Values estimated by a neural network (not first-principles results)

[ML-r2SCAN meta-GGA] orthorhombic MgOs₂Zn₅ (Amm2): spin polarization P of the electric current = 18 %
[ML-r2SCAN meta-GGA] Ba5Fe2Ni3Ru5O10 (Pnma): spin polarization P of the electric current = -3 %
[ML-r2SCAN meta-GGA] trigonal V₁₀Fe₆P (P3̄1m): spin polarization P of the electric current = 3 %
[ML-r2SCAN+U] Li4MnCl6F (F-43m): spin polarization P of the electric current = 99 %
[ML-r2SCAN meta-GGA] Y3Cu2In4 (C2/m): spin polarization P of the electric current = 7 %
[ML-r2SCAN meta-GGA] In5Cr4Pd (P4/mmm): spin polarization P of the electric current = 4 %
[ML-r2SCAN meta-GGA] rhombohedral Ca₈PtIr₄ (R3̄m): spin polarization P of the electric current = 0 %
[ML-r2SCAN meta-GGA] tetragonal Ti₂Co₂Zn (P4/mbm): spin polarization P of the electric current = 10 %
[ML-r2SCAN meta-GGA] tetragonal Mn₄Co₃Ga (I4/mmm): spin polarization P of the electric current = 83 %
[ML-r2SCAN meta-GGA] tetragonal WCrPd₂ (I4̄m2): spin polarization P of the electric current = -8 %
[ML-r2SCAN meta-GGA] tetragonal SrLa₃Ni₈P₈ (P4/mmm): spin polarization P of the electric current = 11 %
[ML-r2SCAN meta-GGA] monoclinic NiPd₈Co₂ (C2/m): spin polarization P of the electric current = 48 %
[ML-r2SCAN meta-GGA] orthorhombic Sb₆MoAl₅ (Cmmm): spin polarization P of the electric current = -2 %
[ML-r2SCAN meta-GGA] monoclinic MgHf₄Co₂In₄ (P2/m): spin polarization P of the electric current = 11 %
[ML-r2SCAN meta-GGA] hexagonal ThGd₃ (P6₃/mmc): spin polarization P of the electric current = -1 %
[ML-r2SCAN meta-GGA] Y5Mn2Te (I4/mcm): spin polarization P of the electric current = 14 %
[ML-r2SCAN meta-GGA] tetragonal LuFe₄Mg₈ (I4/mmm): spin polarization P of the electric current = 46 %
[ML-r2SCAN meta-GGA] Cu12SbAs3 (R3c): spin polarization P of the electric current = 16 %
[ML-r2SCAN meta-GGA] orthorhombic Ni₄Sc₃Zn (Fmm2): spin polarization P of the electric current = 10 %
[ML-r2SCAN meta-GGA] cubic FePdRhZn (F4̄3m): spin polarization P of the electric current = 72 %
[ML-r2SCAN meta-GGA] Ti3Mn3GeSi2 (P-62m): spin polarization P of the electric current = 40 %
[ML-r2SCAN meta-GGA] monoclinic EuPdGe (P2₁/c): spin polarization P of the electric current = -25 %
[ML-r2SCAN meta-GGA] orthorhombic BaGdS₃ (Imma): spin polarization P of the electric current = 88 %
[ML-r2SCAN meta-GGA] monoclinic Mn₂CrFe₃C₂ (Cm): spin polarization P of the electric current = 12 %